Surrogate-model predictions

Within ML-r2SCAN+rVV10, P6/mmm ThNi2(10-10) on Fm-3m K2S(110) (remark: this method failed a lab check: work of separation) is found to have an ideal work of separation of 1.14 J/m².
Within ML-r2SCAN+rVV10, a Pb(100) [Fm-3m]/Hf<sub>2</sub>Te(100) [C2/m] stack is found to have an ideal work of separation of 1.24 J/m².
a Nb(111) [Im-3m]/MgBe<sub>2</sub>N<sub>2</sub>(0001) [P-3m1] stack was studied in ML-r2SCAN+rVV10 (remark: this method failed a lab check: work of separation), where its ideal work of separation equals 1.89 J/m².
Fm-3m ScS(100) on C2/m Sb2AsS2(20-1) was studied in ML-r2SCAN+rVV10 (remark: this method failed a lab check: work of separation), where its ideal work of separation equals 0.56 J/m².
P21/c MoO2(010) on I4/mmm TiGa3(101) was studied in ML-r2SCAN+rVV10, where its ideal work of separation equals 2.01 J/m².
P4/mmm TaRu(111) on R-3m RbTbSe2(11-20) was studied in ML-r2SCAN+rVV10 (remark: this method failed a lab check: work of separation), where its ideal work of separation equals 1.76 J/m².
Within ML-r2SCAN+rVV10, a LiTl(110) [Pm-3m]/TiAl(001) [P4/mmm] stack is found to have an ideal work of separation of 2.61 J/m².
Within ML-r2SCAN+rVV10, a HoTe(100) [Fm-3m]/Na(100) [Im-3m] stack is found to have an ideal work of separation of 0.6 J/m².